# Approximate values from a learned model for possibly hypothetical materials

Calculations on the point defect F_{Te} in Ga2Te5 (space group I4/m, no. 87) with ML-r²SCAN+rVV10 with HSE06 band edges (remark: further charges may be stable) yield a transition level above valence band (+1/0) of 0.88 eV.

With ML-r²SCAN, we obtain for a dilute Fe solute in Ir (space group I4/mmm) a heat of solution from its element of -0.35 eV.

Calculations on Rb2K2HgSb2 (space group R-3m, no. 166) with ML-r²SCAN+rVV10 (remark: without LO-TO splitting) yield a highest zone-center phonon of 189 cm-1.

Calculations on GdYAg2Se4 (space group Cmm2, no. 35) (at 300 K) with ML-r²SCAN yield an isotopically pure lattice thermal conductivity of 0.89 W/(m K).

Calculations on the a-SiO2/a-HfO2 interface with Sc–La oxide interlayer (cation ratio 50:50) with ML-r²SCAN (remark: a learned potential made the glass; this method failed a lab check; the HfO2 is largely crystalline) yield a threshold shift of -0.414 V.

With ML-r²SCAN, we obtain for the (10-11) ordered Si0.2Sn0.8 surface (space group P3121, no. 152) a work function of 4.34 eV.

With ML-r²SCAN+rVV10, we obtain for the (0001) CsCu8 surface (space group P-3m1, no. 164) a surface energy of 0.16 J/m2.

Calculations on RuAl(110) on Ta3N5(110) (pseudobrookite structure) with ML-r²SCAN+rVV10 with HSE06 band edges yield an electron barrier of 0.49 eV.

Calculations on the interface of In0.1875Al0.0625Ga0.75Sb with AlAs1−xSbx (x = 0.75) grown on InAs0.1875Sb0.8125(001) with ML-HSE06+SOC (remark: this method failed a lab check) yield an electron barrier from the first layer into the second of 0.45 eV.

With ML-r²SCAN, we obtain for Ir7Ge4 (space group P-6m2, no. 187) a plasma frequency of 3.01 eV.

With ML-r²SCAN, we obtain for Zn2InGaO5 (space group P63/mmc, no. 194) an electronic permittivity by r2SCAN of 4.03.

Calculations on Al2SnO4 (space group Cm, no. 8) with ML-HSE06 yield an estimated band gap of 3.93 eV.

With ML-HSE06, we obtain for the point defect C_{O} in Sr2SnO4 (space group I4/mmm, no. 139) (remark: further charges may be stable) a transition level above valence band (0/-1) of 2.90 eV.

With ML-r²SCAN+rVV10 with HSE06 band edges, we obtain for sinoite-type Si2N2O(010) with a Cu(111) overlayer an electron barrier of 4.25 eV.

With ML-r²SCAN+rVV10, we obtain for Na3Cd2SnBr7Cl12 (space group Cm, no. 8) a static dielectric constant of 7.1.

Calculations on TbRu4P12 (space group Im-3, no. 204) with ML-r²SCAN yield a formation energy of -0.73 eV/atom.

Calculations on crystalline V3ZrC4 on amorphous SiO2 with ML-r²SCAN (remark: a learned potential made the glass; this method failed a lab check) yield an effective work function of 4.20 eV.

With ML-HSE06, we obtain for K2Mg2AsP (space group P4mm) an estimated band gap of 2.23 eV.

With an ML model of a dielectric-dependent hybrid+SOC, we obtain for the interface of Ba0.5Sr0.5Hf0.5Sn0.5O3 with LaScO3 grown on PbSnO3(001) (remark: this method failed a lab check) an electron barrier from the first layer into the second of -0.03 eV.

Calculations on LaTiNbO6 (space group Pna21, no. 33) with ML-HSE06 yield an estimated band gap of 4.44 eV.

Calculations on La4Ti5Si4O22 (space group C2/m, no. 12) with ML-r²SCAN yield a formation energy of -3.40 eV/atom.

With ML-HSEsol, we obtain for ordered Mg0.6875Hg0.25Zn0.0625Se (space group I-42m, no. 121) a formation energy of -1.08 eV/atom.

Calculations on the (102) LaCu2SiP surface (space group I4mm, no. 107) with ML-r²SCAN yield a work function of 3.63 eV.

With ML-r²SCAN+rVV10 with HSE06 band edges, we obtain for the Na2O(111) [Fm-3m]/FeSe2(101) [Pnnm] interface a valence offset (film less substrate) of -0.01 eV.

With ML-HSE06, we obtain for CrSnSeF2 (space group P4/mmm, no. 123) an estimated band gap of 0.00 eV.

With ML-r²SCAN+rVV10, we obtain for monolayer α-In2Se3 (octahedral In down) on Ti(10-10) a unrelaxed work of separation of 6.47 J/m².

With ML-r²SCAN, we obtain for the Ta5B6/ZnO(000-1) metal-semiconductor junction an interface energy of -0.28 J/m².

Calculations on CaMnCoSi2 (space group I-4m2, no. 119) with ML-r²SCAN yield a formation energy of -0.46 eV/atom.

With ML-r²SCAN+rVV10, we obtain for 1L MoS2 supported on Ru(10-10) a unrelaxed work of separation of 1.84 J/m².

With ML-r²SCAN with HSE06's shift, we obtain for melt-quenched amorphous Te19.6Hf8.6Y6.2O65.6 (remark: a learned potential made the glass; this method failed a lab check) an estimated Tauc gap of 3.81 eV.

With ML-r²SCAN+rVV10, we obtain for CsCeSiSe2S2 (space group P-1, no. 2) an electron effective mass of 29 m_e.

With ML-r²SCAN with HSE06 band edges, we obtain for the WIr3/6H-SiC(0001) metal-semiconductor junction (remark: this method failed a lab check) an electron barrier of 1.79 eV.